Estimates, from a fitted model

# ML-estimated bandgap [electron volts]; ML-estimated high-frequency permittivity; ML-estimated thermal conductivity [W/(m K)]
HgI0.7Br0.3 | 2.30 6.0 0.375
Sr3CaGdCoS7 | 1.80 5.4 0.99
monoclinic TlGaS3 (P2_1/c, monoclinic) | 2.31 5.8 0.97
Ca2CoReO6 | 0.73 8.7 2.92
CsAl3Se5 | 3.51 4.41 1.06
Rb3Ga3Ge7S20 | 3.22 4.73 1.04
Mo0.69W0.31S0.8Se1.2 | 1.74 12.7 27.9
K2Te0.05Ti0.95Cu2S4 | 2.06 5.2 1.36
monoclinic Al2SnI6O (P2_1/c, monoclinic) | 3.03 4.33 0.52
ZnTi2Te2(GeTe4)2 | 0.25 15.2 0.90
SrTa2Ag2O7 | 3.21 4.80 1.39
IrBrO4 | 1.36 6.5 3.91
cubic Cd0.3Be0.7Te (F-43m, cubic) | 2.69 7.0 5.6
RbZn2InCl2O3 | 4.57 2.78 2.29
Sm2BaO4 | 4.72 4.14 1.91
Yb0.2Tm0.8Br3 | 3.58 3.31 0.90
Ga2Si2S2O11 | 6.36 2.80 4.25
RbEr2Ag3Se5 | 1.78 6.7 0.64
AlSiSe | 1.98 7.5 15.6
AlSb0.19As0.81 | 1.78 8.6 20.9
C0.2N0.8 | 4.62 3.18 6.6
Cr0.25Sc0.75FeBi2O6 | 2.12 5.8 1.76
RbGdCdTe3 | 2.03 6.6 0.77
Be0.85Hg0.15Te | 2.04 7.5 4.97
orthorhombic RbBaI3 (Cmcm, orthorhombic) | 4.92 3.22 0.59
RbLaGeS4 | 3.44 4.78 1.05
Sb2Cd3NdIn2P3 | 0.54 13.7 1.52
Sr3Y4Si3Ag6Se18 | 2.04 6.8 0.482
Y0.85Lu0.15MnO3 | 1.28 5.2 2.83
FeBNiO4 | 2.29 4.33 7.0
K2Ge2Te3S8 | 2.13 6.1 0.89
MnO7Sr2Te2 | 3.07 3.67 1.31